According to ML-r2SCAN meta-GGA, NaLuMoPtO7 [Pnma] has a direction-averaged phonon thermal conductivity of the isotopically pure crystal at 300 K from the Boltzmann transport equation with r2SCAN of 4 W/m·K.
According to ML-r²SCAN+D4, the (0 0 1) face of CsScP₂Se₆ [P2₁2₁2₁, no. 19] has an ionisation energy of 4.8 eV.
At the ML-r2SCAN meta-GGA level, a neutral In vacancy in Sc2Zn6InAu4 [P21/m] (In-rich) shows an energy of formation of 1.1 eV.
At the ML-r2SCAN meta-GGA level, the (Pd_In + In_Pd) defect complex in NiPd₈In₃ [Fmmm, no. 69] (charge: 0) shows a formation energy of a close antisite pair of 0.8 eV.
According to ML-r2SCAN meta-GGA, Sr3Er2O5Cl2 [I4/mmm] has a hole eff. mass of 1.7 m0.
According to ML-r²SCAN with hybrid band edges, Nb₀.₉Sr₀.₁O₂.₃₅ on GaN (remark: a learned potential made the glass; this method failed a lab check) has a conduction band offset (CBO, barrier for electrons) of 0.9 eV.
According to ML-r2SCAN meta-GGA, the (11-3) surface of Ba2EuSbO6 [P21/c] has an ionisation energy of 5.2 eV.
According to ML-HSE06 with spin–orbit coupling, In0.9375Al0.0625As0.9375Sb0.0625/Hg0.75Cd0.25Te on GaSb(110) (remark: this method failed a lab check) has a conduction band lineup (Hg₀.₇₅Cd₀.₂₅Te measured from In₀.₉₃₇₅Al₀.₀₆₂₅As₀.₉₃₇₅Sb₀.₀₆₂₅) of 0.3 eV.